Estimates only: a machine-learned model predicted what each named method would give, and no value below is a calculation or measurement. Some random noise has been added.

Estimated HSE06 puts the total complex binding energy (summed formation energies of the neutral constituents minus that of the neutral cluster) for a monovacancy with two Mg and two Te substituted in its first shell in germanium at 6.9 eV.
The estimated r2SCAN prediction for the energy of segregation (dopant at the optimal interface site minus dopant in the semiconductor) of the ZrRh3/Si(001) heterointerface hosting one Na atom in an interstitial position (remark: an idealized interface) is -1.57 eV.
For the bulk-to-interface transfer energy (dopant energy at the best interface site minus that in the semiconductor) of an interface between Au and Si(111) containing As occupying one Si site (remark: an idealized interface), estimated r2SCAN yields about -0.66 eV.
The interfacial work of separation obtained with estimated r2SCAN for Ti-ended aluminium diboride-type TiB2(0001) covered first with C at 2/3 monolayer coverage and then with Cu(001) (remark: not checked against measurements) is about 3.0 J/m2.
The defect-pair binding energy that estimated HSE06 assigns to the first-neighbour pair formed by H on the Si sublattice and substitutional Sn on the Si site in SiGe (F-43m) (remark: all defects neutral) is 0.55 eV.
The value we adopt for the estimated HSE06 binding energy (drop in energy from two distant neutral defects to one neutral pair) of interstitial vanadium adjacent to an empty Ge lattice site in SiGe, ordered as zinc blende (the real alloy is random) is about 2.6 eV.
We report the estimated HSE06 neutral-state binding energy for the first-neighbour pair formed by Mn occupying one Ge site and the In-on-Ge substitution in SiGe, ordered as zinc blende (the real alloy is random) as 0.4 eV.
For the defect-pair binding energy (all species neutral, positive for attraction) for a complex of substitutional Co on the Si site and an extra Ag atom between lattice sites at nearest-neighbour separation in Si (Fd-3m), the estimated HSE06 value is 1.9 eV.
Q: What is the estimated r2SCAN segregation energy per atom (most stable interface position minus a position inside the semiconductor) for the amorphous Mg0.8Al0.2O1.1/Si(001) interface with the S_Si substitutional defect (remark: an idealized interface; a learned potential made the glass)? A: -1.21 eV.
At the estimated r2SCAN level, the relaxed film-substrate work of separation for the Pt(001)/antifluorite-type Li2O(110) stack with H at a dose of 7.9e14 cm^-2 between the layers (remark: not checked against measurements) is 1.09 J/m².
[estimated r2SCAN] The segregation energy per dopant atom for the Al_Si substitutional defect at the interface between Ti3Cu4 and Si(001) (remark: an idealized interface) is about -1.1 eV.
According to estimated r2SCAN+rVV10, the impurity-modified work of separation for Cu(111) on N-ended TaN(10-12) (tungsten carbide structure) with 7.8e14 atoms/cm² of N between them (remark: this method has passed no lab check, and failed one on pairs that react) equals 0.9 J/m2.
Estimated r2SCAN puts the segregation energy (energy change on moving the dopant from inside the semiconductor to its most stable interface site) for an interstitial W atom placed at the Ti3Pt5-on-Si(111) interface (remark: an idealized interface) at -2.23 eV.
